# ML-estimated bandgap of La1.6Gd0.4ZnPtO6: 2.3 electron-volts
# ML-estimated bandgap of LiCeTe3: 1.6 electron-volts
# ML-estimated bandgap of K2SnI5.2Cl0.8: 2.5 electron-volts
# ML-estimated bandgap of MoWO4: 0.62 electron-volts
# ML-estimated bandgap of LiCu3Ge2O6: 3.1 electron-volts
# ML-estimated bandgap of Zn0.99Al0.01O: 3.4 electron-volts
# ML-estimated bandgap of Yb2Lu2O7: 4.1 electron-volts
# ML-estimated bandgap of CsCd4Ga5Se12: 2.6 electron-volts
# ML-estimated bandgap of AgY0.9In0.1Te2: 1.2 electron-volts